We used a machine-learned model to estimate what the named method would give for every value below; these are not calculations or measurements. Some random noise has been added.

The bulk-to-interface transfer energy (dopant energy at the best interface site minus that in the semiconductor) that ML-predicted r2SCAN assigns to In occupying one Si site at the buried interface of ScB2 (relaxed from COD 1510831)-covered Si(001) (remark: an idealized interface) is -1.4 eV.
Using ML-predicted r2SCAN, we find that the interfacial segregation energy (energy at the preferred interface site, taking the semiconductor interior as zero) for Ni4B3 on Si(001) with Ga on a host lattice site at the interface (remark: an idealized interface) is about -0.8 eV.
Note on the Ta interstitial directly beside substitutional Zn in silicon: association energy (energy released on pairing, with all species neutral) with ML-predicted HSE06 is 2.0 eV.
As for an interstitial Sc atom sitting between the V3Pd (relaxed from COD 1523039) film and the Si(110) surface (remark: an idealized interface), the interfacial segregation energy with ML-predicted r2SCAN comes out at about -2.5 eV.
We consider the nearest-neighbour pair of F at a site normally held by Si and a single Zr interstitial in Si, for which the ML-predicted HSE06 binding energy (neutral pair relative to its separate neutral parts, positive if bound) is about 2.85 eV.
What does ML-predicted r2SCAN give for the work of separation after relaxation of an interface holding O at an areal density of 13.1 nm^-2 between Cu(111) and Ga2O3(010) (β-gallia structure) (remark: not checked against measurements)? about 0.9 J/m².
Q: What is the ML-predicted r2SCAN bulk-to-interface transfer energy (dopant energy at the best interface site minus that in the semiconductor) for one N atom in an interstitial position sitting between the amorphous Al0.6Ti0.4O1.7 film and the Si(001) surface (remark: an idealized interface; a learned potential made the glass)? A: about -0.6 eV.
According to ML-predicted r2SCAN, the segregation energy (minimum dopant energy over interface sites minus its energy within the semiconductor) for a single Ni interstitial at the buried interface of RhGa (relaxed from COD 1540930)-covered Si(001) (remark: an idealized interface) equals -1.75 eV.
This section concerns the first-neighbour pair formed by one P atom in place of a host Cd atom and C at a site normally held by Cd in CdTe, whose neutral-pair binding energy in ML-predicted HSE06 is 0.4 eV.
What does ML-predicted r2SCAN give for the relaxed adhesion energy (work per area to split the interface, minimized over which surface keeps the impurity) of Ag(001) on MoSi2(001) (molybdenum disilicide structure) with O at a coverage of 0.82 ML trapped beneath the film (remark: not checked against measurements)? about 0.4 J/m2.
We report the ML-predicted r2SCAN dopant segregation energy (best interface site relative to the semiconductor interior, negative if the interface is preferred) for a single F interstitial placed at the Sr-on-SiGe(001) interface (remark: an idealized interface) as about -4.1 eV.
The separation energy per unit area (after relaxation, impurity kept on the side that minimizes the energy) that ML-predicted r2SCAN+rVV10 assigns to Pt3Sn(111) deposited over Al impurities at 7.9e14 cm⁻² on O-ended delafossite-type PdCoO2(0001) (remark: this method has passed no lab check, and failed one on pairs that react) is about 4.04 J/m2.
If ML-predicted r2SCAN is used for an extra Al atom between lattice sites at the buried interface of Sn-covered Si(110) (remark: an idealized interface), the resulting segregation energy (negative when the best interface site is more stable than a site inside the semiconductor) is -1.81 eV.
For reference, the ML-predicted HSE06 binding energy (neutral pair relative to its separate neutral parts, positive if bound) for S on the Ge sublattice paired with Sr substituting for Si at nearest-neighbour distance in SiGe (F-43m) is 3.01 eV.
